{"compound": "BeZn8Hg3Se12", "space_group": "P1", "method": "ML-r²SCAN+rVV10", "mean atomic volume [A^3/atom]": 23.4}
{"compound": "Rb2NaSmF6", "space_group": "Fm-3m", "method": "ML-r2SCAN", "mean atomic volume [A^3/atom]": 17.9}
{"compound": "La5Re3C2I9Br9", "space_group": "Pnma", "method": "ML-HSE06", "predicted Eg^dir [eV]": 2.18}
{"compound": "Rb2TiIBr5", "space_group": "I4mm", "method": "ML-r²SCAN+rVV10", "electron effective mass along [001] [m_e]": 2.58}
{"compound": "Tl2PbBe2F8", "space_group": "R-3m", "method": "ML-r²SCAN+rVV10", "energy offset between the first and second valence bands [eV]": 0.123}
{"compound": "Mg3Sc3Nb2Ga12Rh4", "space_group": "Cmcm", "method": "ML-r2SCAN", "E_coh [eV atom⁻¹]": 4.17}
{"compound": "Sr4Eu8Cd4Fe2O3", "space_group": "Cmm2", "method": "ML-r2SCAN", "13 component of the elastic stiffness tensor in Voigt notation [GPa]": 25}
{"compound": "Pd2Ir3Sn", "space_group": "R-3m", "method": "ML-r2SCAN", "ε2 at 1.25 eV excluding the intraband (Drude) term": 46.5}
{"compound": "Si0.59In0.29Nb0.12Ox glass", "method": "ML-r²SCAN+rVV10", "remark": "a learned potential made the glass", "average cation coordination": 4.53}
{"compound": "AlSb", "space_group": "Pbca", "method": "ML-r²SCAN+rVV10", "arithmetic mean of the phonon frequencies [cm^-1]": 192}
{"compound": "BiInSe3", "space_group": "R3m", "system": "Zr dopant on an In site", "method": "ML-DD-RSH-CAM", "remark": "further charges may be stable", "trap depth Ec − Et (+1/0) [eV]": 0.00}
{"compound": "Y2GaCu", "space_group": "P4mm", "method": "ML-r2SCAN", "interconnect figure of merit ρλ [×10⁻¹⁶ Ω m²]": 19.9}